- Sr3Ti2O7(001) with an YB6(111) overlayer: ML-r2SCAN+rVV10 with HSE06 band edges (remark: this method failed a lab check) hole barrier 3.4 eV